This document contains no calculations or measurements, only machine-learned estimates of what each named method would give. Some random noise has been added.

Within the ML-estimated HSE approximation, the pair binding energy (neutral pair from neutral constituents, positive means attraction) for the vacancy-ruthenium pair (V_Zn–Ru_Zn) in ZnSe takes the value about 2.47 eV.
This section concerns the S-on-Se substitution immediately neighbouring substitutional N on the Se site in single-layer MoSe2 (remark: all defects neutral), whose defect-pair binding energy in ML-estimated HSE is about 1.0 eV.
Property: segregation energy per dopant atom; system: the Li interstitial placed at the Rh2Ge-on-Si(001) interface (remark: an idealized interface); ML-estimated r²SCAN value: about -1.2 eV.
The ML-estimated HSE association energy for neutral pair from neutral constituents (positive = bound) for H on C's site next to Pd on Si's site in 3C-SiC (F-43m) is 3.5 eV.
For reference, the ML-estimated HSE binding energy (positive if they attract) (between neutral defects) for F at an interstitial site adjacent to Ni at an interstitial site in cubic gallium(III) arsenide is about 1.1 eV.
The entry for a Na substitutional on Si neighboring an interstitial vanadium atom in zinc blende SiGe (No. 216, modeled as an ordered alloy) records the ML-estimated HSE Eb (neutral defects, positive means attraction) as about 2.3 eV.
This section concerns the Nb/SiGe(001) heterointerface hosting a single In atom replacing Si (remark: an idealized interface), whose segregation energy (negative when the best interface site is more stable than a site inside the semiconductor) in ML-estimated r²SCAN is about -1.1 eV.
The ML-estimated HSE binding energy (positive if they attract) (between neutral defects) for As on Ge's site next to interstitial F in zinc-blende SiGe (F-43m, an ordered alloy) is 1.9 eV.
